Learned estimates of DFT results for materials that may not exist:

According to an ML model of a learned potential, amorphous Sb58Al29Ti13 oxynitride with 8% N has a ρ of 4.48 g/cm³.
At the ML-r2SCAN+rVV10 level, the (10-17) face of rhombohedral PdGeTe<sub>3</sub> (R-3m, rhombohedral) shows an E<sub>surf</sub> of 0.38 J/m².
At the ML-DFT (r2SCAN) level, Sn in Cu at 450 K shows a GB segregation free energy of -0.63 eV.
At the ML-DFT (r2SCAN) level, orthorhombic CdNaPO<sub>4</sub> (Pnma, orthorhombic) shows an ion-clamped dielectric constant of 2.80.
According to ML-HSE06+SOC, the InP/Cd<sub>0.6875</sub>Mg<sub>0.3125</sub>S<sub>0.875</sub>Se<sub>0.125</sub> heterojunction, pseudomorphic on GaAs(001) (remark: this method failed a lab check) has a CBM of Cd<sub>0.6875</sub>Mg<sub>0.3125</sub>S<sub>0.875</sub>Se<sub>0.125</sub> relative to InP of -0.06 eV.
At the ML-hybrid DFT (HSE06) level, Si8CuCd4Ge3O16 (Immm) shows an estimated E<sub>gap</sub> of 0.76 eV.
According to ML-DFT (r2SCAN), a Pd/HfO<sub>2</sub> gate stack, with 7 O/nm² at the interface (remark: a learned potential made the glass) has an unrelaxed W<sub>sep</sub> of 1.91 J/m².
At the ML-HSE06+SOC level, the Zn<sub>0.0625</sub>Cd<sub>0.9375</sub>Se/MgSe<sub>0.875</sub>Te<sub>0.125</sub> heterojunction, pseudomorphic on Zn<sub>0.25</sub>Cd<sub>0.75</sub>Se(001) (remark: this method failed a lab check) shows a VBM of Zn<sub>0.0625</sub>Cd<sub>0.9375</sub>Se relative to MgSe<sub>0.875</sub>Te<sub>0.125</sub> of 0.46 eV.
At the ML-r2SCAN+rVV10 level, a-YSrON (44 at.% Y, 2.8 at.% Sr, 21.8 at.% O and 31.4 at.% N) (remark: a learned potential made the glass) shows a ρ of 4.94 g/cm³.
At the ML-DD-RSH-CAM level, Sb on Ge's site in Hg2GeO4 (Fddd) (remark: further charges may be stable) shows a (+/0) thermodynamic transition level above the valence band edge of 3.28 eV.
At the ML-r2SCAN with HSE06 band edges level, Zr5Ge3 on Ga2AsSb(110) (remark: this method failed a lab check) shows an n-type Schottky barrier height of 0.06 eV.
According to ML-r2SCAN+rVV10, Pna21 CdP2(100) on Fm-3m CaO(100), fit 2 (remark: this method failed a lab check) has an interface separation energy of 0.58 J/m².
At the ML-HSE06 on a learned potential's paths level, Nb<sub>i</sub> migration in monoclinic NiNb<sub>3</sub>TiNO<sub>9</sub> (C2/m, monoclinic) (ion charge: 1, path: the easiest) shows a migration energy barrier of 1.98 eV.
At the ML-r2SCAN+rVV10 level, triclinic CoOs(PH<sub>3</sub>)<sub>6</sub>(SCP)<sub>6</sub> (P-1, triclinic) shows a m<sub>h</sub>* of 8.7 m0.
At the ML-hybrid DFT (HSE06) level, amorphous Al71Y11La9Sc9 oxide (remark: a learned potential made the glass) shows an estimated electronic band gap taking tail states into account of 5.33 eV.
At the ML-DFT (r2SCAN) level, orthorhombic intermetallic Ga<sub>7</sub>Ru<sub>6</sub>Pt<sub>7</sub> (Cmc2<sub>1</sub>, orthorhombic) shows an estimated E<sub>gap</sub> of 0.00 eV.
At the ML-r2SCAN+rVV10 level, a-Te-Se-Si (36 at.% Se and 8 at.% Si, balance Te) (remark: a learned potential made the glass) shows a Young's modulus E of 16.6 GPa.
According to ML-r2SCAN+rVV10, the (100) face of cubic In<sub>2</sub>CdO<sub>2</sub>S<sub>2</sub> (F-43m, cubic) has an E<sub>surf</sub> of 0.91 J/m².
At the ML-hybrid DFT (HSE06) level, monoclinic Cr<sub>7</sub>RuC<sub>16</sub> (chromium ruthenium carbide) (Pm, monoclinic) shows an estimated E<sub>gap</sub> of 0.00 eV.
According to ML-r2SCAN+rVV10 with HSE06 band edges, Fm-3m BaF2(111) on Pmn21 Te2SO7(110) has a VBM of BaF<sub>2</sub> relative to Te<sub>2</sub>SO<sub>7</sub> of -1.51 eV.
At the ML-r2SCAN+rVV10 level, I-42d SiO2(100) on Cmc21 Sr2Nb2O7(010) (remark: this method failed a lab check) shows an interface separation energy of 1.71 J/m².
At the ML-r2SCAN+rVV10 level, Rb5ErMo4O16 (P2/c) (remark: 4f levels left out) shows an estimated E<sub>gap</sub> of 4.32 eV.
According to ML-DFT (r2SCAN), the (21-30) surface of Pr6RuAs2 (P-62m) has an E<sub>surf</sub> of 0.84 J/m².
According to ML-DFT (r2SCAN), the Co–Sc exchange defect in CoScO<sub>3</sub> perovskite (charge: 0) has an energy required to interchange two atoms on nearby lattice sites of 2.22 eV.
At the ML-DFT (r2SCAN) level, a neutral O vacancy defect (VO) in tetragonal FeNb<sub>11</sub>O<sub>12</sub> (iron niobium oxide) (I4/mmm, tetragonal) (under oxygen-rich conditions) shows an E<sub>f</sub> of 4.77 eV.
According to ML-DFT (r2SCAN), Ca9Mg3Ga6Te4Pd9 (P63/mmc) has a shear elastic modulus of 31.4 GPa.
At the ML-r2SCAN with HSE06 band edges level, F at the O position (FO) in triclinic Ga<sub>14</sub>O<sub>20</sub>S (P-1, triclinic) (at the defect's most favorable μ limit) (remark: further charges may be stable) shows an E<sub>form</sub> (E<sub>F</sub> at midgap) of -0.61 eV.
According to ML-DFT (r2SCAN), a-LaSiYON (25.8 at.% La, 10 at.% Si, 5.8 at.% Y, 40.3 at.% O and 18.1 at.% N) (remark: a learned potential made the glass) has an energy of formation of -2.77 eV/atom.
At the ML-r2SCAN with HSE06 band edges level, antisite Ge on the Mg sublattice (GeMg) in cubic Mg<sub>2</sub>Ge<sub>3</sub>O<sub>8</sub> (P4<sub>3</sub>32, cubic) (at the defect's most favorable μ limit) (remark: further charges may be stable) shows an E<sub>form</sub> (E<sub>F</sub> at midgap) of -0.02 eV.
At the ML-DFT (r2SCAN) level, the (0001) face of rhombohedral Cd<sub>3</sub>Mg<sub>3</sub>Pr<sub>4</sub>Si<sub>4</sub>Se<sub>3</sub>S<sub>17</sub> (R3m, rhombohedral) (remark: 4f levels left out) shows an ionization potential (IP) of 5.99 eV.
At the ML-r2SCAN+rVV10 level, the (100) face of orthorhombic BiTiSe (bismuth titanium selenide) (Pnma, orthorhombic) shows an E<sub>surf</sub> of 0.58 J/m².
According to ML-DFT (r2SCAN), amorphous SiO<sub>2</sub>/HfO<sub>2</sub> with a mixed-oxide dipole layer (50% Al, 50% Ge) (remark: a learned potential made the glass; this method failed a lab check; the HfO2 is largely crystalline) has a Vth change of 0.121 V.